About these data: all values are estimated by a machine-learned model of the named method and are neither calculated nor measured. Some random noise has been added.

In this work, the segregation energy (best interface site versus semiconductor bulk, negative values favour pile-up) for an interface between PdTe and Si(111) containing one gold atom in an interstitial position (remark: an idealized interface) at the surrogate r2SCAN level is about -2.4 eV.
What does surrogate HSE06 give for the E_bind for neutral pair from neutral constituents (positive = bound) of a vacant oxygen site neighboring carbon at the oxygen position in zircon-type ZrSiO4? 2.3 eV.
The binding energy (positive if they attract) (between neutral defects) that surrogate HSE06 assigns to Cr$_\text{i}$-Li$_\text{i}$ in silicon-I is 0.59 eV.
The surrogate r2SCAN functional places the work of adhesion (energy per area to part the interface into relaxed surfaces, leaving the impurity where the energy is lower) for the interface between W(110) and orthorhombic perovskite-type CaZrO3(001) containing an amount of fluorine equivalent to 2/3 ML (remark: not checked against measurements) at about 1.7 J m⁻².
Evaluating the best-site segregation energy for an interstitial hafnium atom at the plane of contact between CaGe and Si(110) (remark: an idealized interface) with surrogate r2SCAN gives -1.2 eV.
The association energy (neutral pair from neutral constituents, energy released on pairing) for a Ga_{Si}-Y_{Ge} pair in zinc-blende SiGe (an ordered alloy), according to surrogate HSE06, is 0.7 eV.
Result for the Rh(111)/wurtzite-type ZnO(10-10) interface with 1.4e15 atoms/cm² of boron (remark: not checked against measurements), surrogate r2SCAN level, impurity-modified work of separation: about 2.25 J m⁻².
The entry for a defect pair of a Ca substitutional and a N interstitial defect (Ca<sub>Si</sub>–N<sub>i</sub>) in elemental silicon records the surrogate HSE06 E<sub>bind</sub> (positive if bound) for neutral pair from neutral constituents as about 2.4 eV.
The value we adopt for the surrogate r2SCAN segregation energy per atom (most stable interface position minus a position inside the semiconductor) of the Ta5Si3/Si(111) heterointerface hosting the Au_i defect (remark: an idealized interface) is -1.82 eV.
For a vacancy–Ni defect pair (V(Y)–Ni(Y)) in C-type Y₂O₃, the E_bind (> 0 is attractive) for neutral pair from neutral constituents at the surrogate HSE06 level of theory is 0.40 eV.
When the TiN(001)-on-B-terminated aluminium diboride-type MgB2(0001) interface carrying 2.0e14 atoms/cm² of carbon (remark: this method has passed no lab check, and failed one on pairs that react) is treated with surrogate r2SCAN+rVV10, the separation energy per unit area (after relaxation, impurity kept on the side that minimizes the energy) is 1.7 J m⁻².
Density functional theory with surrogate HSE06 puts the complex binding energy (neutral defects, isolated defects minus complex) for a pair made of Li in an interstitial position and Zn in an interstitial position in aluminum nitride (AlN) at 1.72 eV.
Note on Co2Si-type Ni2Si(210) coated with Os(0001), with a sheet density of 8.9e14 sulfur atoms per cm² at the boundary (remark: this method has passed no lab check, and failed one on pairs that react): interfacial work of separation (both surfaces relaxed, impurity retained by the one that binds it more strongly) with surrogate r2SCAN+rVV10 is about 1.1 J m⁻².
Applied to a single palladium interstitial at the junction of CaO and Si(001) (remark: an idealized interface; a learned potential made the glass), surrogate r2SCAN gives the dopant segregation energy (best interface site relative to the semiconductor interior, negative if the interface is preferred) as -0.58 eV.
Here the Eb for neutral pair from neutral constituents (positive if bound) for a vacancy of C next to Sc on Si's site in 3C-SiC (F-43m) is given by surrogate HSE06 as 3.70 eV.
The table lists the surrogate HSE06 complex binding energy (neutral pair from neutral constituents, positive means attraction) for Cu on Si's site next to Y on Ge's site in zinc-blende SiGe (F-43m, an ordered alloy) as 2.3 eV.
